Estimates, from a fitted model

ML-estimated bandgap [eV]:
Lu0.46Pr0.54VO4 3.42
Al0.8In0.2As 2.15
Al1 Ge1 Te1 1.47
K1 Sb1 Te2 0.50
Na1 P1 S2 2.57
Pr3W0.97S0.03O6Cl3 3.51
Eu1 Li1 S3 Sc1 (Cmcm, no. 63) 1.86
AsS0.9Se0.1I 1.93
CsCeSeS 2.43
AlAs0.24P0.76 2.25
B6 Br1 Rb3 Te10 1.77
Bi7 Ga8 Na3 O21 S3 2.60
K3Ag(CrO4)2 1.97
K3Ta2GaO11 4.27
Al2 Fe1 Se4 1.93
Ni0.8Fe0.2O 3.43
In0.73Ga0.27As 0.56
Al0.77In0.23As0.47Sb0.53 1.48
Zn0.97Co0.03O 3.34
As4 Dy3 Hg1 Rb1 0.57
Rb3Ga2OF7 6.62
Ag2 Cl4 Co1 Cs4 I4 2.61
B10 H8 5.36
As2 Ba1 Ni1 O7 3.60
Ag3 Cs2 S4 Y1 2.46
NaNi2SbO5 2.64
CuGaS0.41Se1.59 1.85
K0.95Ir0.372Ni1.488Se2 0.68
Ag1 Cu6 N3 O4 Rb6 1.58
In1 P2 Rb3 1.25
Al5 Hg4 Rb1 S12 2.76
FeRh2O4 1.70